Machine-learning estimates, not calculations

HfO2 (space group Pca21), aluminum on the hafnium site paired with a F_i interstitial by estimated HSE06 -> pair binding energy (Al_Hf(0) + F_i(0) → Al_Hf–F_i(0)) 1.5 eV
α-Al2O3, Si_Al substitution paired with a Cl_i interstitial by ML-HSE06 -> reaction energy gain for Si_Al(+1) + Cl_i(+2) → Si_Al–Cl_i(+3) -0.57 eV
4H-SiC (space group P63mc), nearest-neighbour pair of Ge occupying one Si site and the Co_C substitutional defect by ML-estimated HSE06 -> binding energy at E_F = the conduction band's bottom 0.06 eV